Estimated by a model fitted to DFT

According to ML-r2SCAN+rVV10, γ-Bi₂MoO₆(120)/cubic TlBr(110) has a work of separation of 0.39 J/m2. According to ML-r2SCAN+rVV10, cubic YPd₃(100)/rhombohedral NaErS₂(0001) (remark: this method failed a lab check: work of separation) has a work of separation of 1.01 J/m2. At the ML-r2SCAN+rVV10 level, C49 ZrSi₂(001)/cubic Fe(110) shows a work of separation of 3.78 J/m2. According to ML-r2SCAN+rVV10, orthorhombic CaBr₂(110)/SiO₂(101) (P4₁2₁2) has a work of separation of 1.66 J/m2. At the ML-r2SCAN+rVV10 level, cubic FeNi₃(110)/monoclinic MgWO₄(110) (remark: this method failed a lab check: work of separation) shows a work of separation of 1.54 J/m2. According to ML-r2SCAN+rVV10, tetragonal Nb₄N₅(100)/fcc Cu(111) has a work of separation of 2.11 J/m2. According to ML-r2SCAN+rVV10, the YF₃(001)–Al₃Sc(111) interface (remark: this method failed a lab check: a work of adhesion's change between two substrates) has a work of separation of 0.8 J/m2. At the ML-r2SCAN+rVV10 level, R-3m Pt3Te4(0001) on P6/mmm YGa2(11-20) shows a work of separation of 1.31 J/m2. According to ML-r2SCAN+rVV10, Pm-3m VTc(100) on Im-3m Fe(110) has a work of separation of 5.31 J/m2. According to ML-r2SCAN+rVV10, C15 NdMg₂(111)/B₂₇-TiB(101) has a work of separation of 3.09 J/m2. At the ML-r2SCAN+rVV10 level, P21/c Ba2TiO4(001) on Pm-3m SrTiO3(100) shows a work of separation of 1.33 J/m2. At the ML-r2SCAN+rVV10 level, the Mo-terminated Mo₂B(001)–Nb(110) interface (remark: this method has passed no lab check, and failed one on pairs that react) shows a work of separation of 5.17 J/m2. According to ML-r2SCAN+rVV10, orthorhombic IrSi(010)/hexagonal Dy(101̄1) has a work of separation of 3.9 J/m2. According to ML-r2SCAN+rVV10, Pm-3m TmAu(110) on P3221 SiO2(01-11) (remark: this method failed a lab check: work of separation) has a work of separation of 2.32 J/m2. At the ML-r2SCAN+rVV10 level, B2 TbMg(100)/α-Pt₂Si(100) shows a work of separation of 3.7 J/m2. According to ML-r2SCAN+rVV10, orthorhombic GdAlO₃(100)/orthorhombic K₂Se₃(100) has a work of separation of 0.75 J/m2. At the ML-r2SCAN+rVV10 level, cubic Ir(100)/tetragonal Cr₅B₃(101) shows a work of separation of 6.32 J/m2. At the ML-r2SCAN+rVV10 level, cubic CdS(100)/defect chalcopyrite ZnAl₂Te₄(100) shows a work of separation of 1.6 J/m2. According to ML-r2SCAN+rVV10, zinc-blende BeTe(110)/cubic ZnAl₂O₄(110) has a work of separation of 1.59 J/m2. According to ML-r2SCAN+rVV10, orthorhombic Sr₂Sn(100)/orthorhombic ZnGeN₂(100) has a work of separation of 1.84 J/m2. According to ML-r2SCAN+rVV10, cubic MgAg(100)/tetragonal TeO₂(101) (remark: this method failed a lab check: work of separation) has a work of separation of 2.6 J/m2. At the ML-r2SCAN+rVV10 level, cubic NiMnSb(100)/tetragonal LaCuOS(001) (remark: this method failed a lab check: work of separation) shows a work of separation of 2.52 J/m2. According to ML-r2SCAN+rVV10, bcc Cr(111)/cubic LaMg₂(111) has a work of separation of 2.4 J/m2. According to ML-r2SCAN+rVV10, R-3c InF3(01-12) on I4/mmm KAgO(101) has a work of separation of 0.56 J/m2.